Machine-learning estimates, not calculations

[estimated r2SCAN+rVV10] HoS(100) deposited on TiW(100) [bcc (100)]: work per unit area to separate the interface into two free surfaces = 2.15 J m⁻²
[estimated r2SCAN+rVV10] InGaAs2(100) [zincblende (110)] deposited on GdInO3(10-10): work per unit area to separate the interface into two free surfaces = 0.88 J m⁻²